Surrogate-model predictions

{"compound": "P4/mmm MnIr(110) on Pnma IrSi(010)", "method": "ML-predicted r2SCAN+rVV10", "work of interfacial separation [J/m2]": 4.3}
{"compound": "film of I-42m Cu2ZnGeSe4(001) on P4/nmm PbClF(001)", "method": "ML-predicted r2SCAN+rVV10", "work of interfacial separation [J/m2]": 0.42}
{"compound": "film of P63/mmc Mg(10-11) on Im-3m Ta(100)", "method": "ML-predicted r2SCAN+rVV10", "work of interfacial separation [J/m2]": 2.4}
{"compound": "film of I4/mmm Pt2Si(101) on P4/nmm BaHfN2(001)", "method": "ML-predicted r2SCAN+rVV10", "remark": "this method failed a lab check: work of separation", "work of interfacial separation [J/m2]": 1.25}
{"compound": "film of Pnma Ni2Ge(001) on Cmce Ga(111)", "method": "ML-predicted r2SCAN+rVV10", "work of interfacial separation [J/m2]": 3.26}
{"compound": "film of Fd-3m LaRh2(111) on Fm-3m Pt(111)", "method": "ML-predicted r2SCAN+rVV10", "work of interfacial separation [J/m2]": 3.77}
{"compound": "film of Fm-3m Pb(100) on Fm-3m Co2FeAl(111)", "method": "ML-predicted r2SCAN+rVV10", "work of interfacial separation [J/m2]": 2.44}
{"compound": "film of Fm-3m Al(100) on P63/mmc Tm(0001)", "method": "ML-predicted r2SCAN+rVV10", "work of interfacial separation [J/m2]": 2.76}